Estimated by a model fitted to DFT

Formula & Symmetry & System & Theory & Remark & Result \\
\hline
BAs & - & Mn(i), q = +3, zinc-blende & ML-HSE06 & - & hopping barrier for long-range diffusion 2.15 eV \\
cubic Sc2O3 & Ia-3 & Sn-on-Sc substitution directly beside the Sr-on-Sc substitution & ML-estimated HSE06 & - & association energy for Sn_Sc(+1) + Sr_Sc(0) → Sn_Sc–Sr_Sc(+1) 0.24 eV \\
bulk 2H-MoS$_{2}$ & P6$_{3}$/mmc & interstitial vanadium diffusion, +1 charge state & estimated DFT-r2SCAN & - & migration barrier 1.19 eV \\
wurtzite GaN & P63mc & 1NN complex of one Co atom in an interstitial position with substitutional Na on the Ga site & estimated HSE06 & shallow levels aren't counted & depth of the 0/-1 level below the CBM 0.75 eV \\
α-quartz SiO2 & - & P substituting for Si and a single K interstitial side by side & estimated HSE06 & - & E_B (neutral) 3.98 eV \\
wurtzite AlN & - & Zn on Al's site next to Zr on Al's site & ML-HSE06 & - & binding energy (positive if they attract) (Zn_Al(-1) + Zr_Al(+1) → Zn_Al–Zr_Al(0)) 0.67 eV \\
quartz-type GeO2 & - & empty Ge lattice site and one C atom in place of a host O atom side by side & ML-estimated HSE06 & - & binding energy of the pair in charge state +1 7.19 eV \\
InGaZnO4 & P2/m & missing Zn atom beside substitutional Sc on the Ga sublattice, an ordered alloy & surrogate HSE06 & - & binding energy (Fermi level at the conduction band's bottom) 0.11 eV \\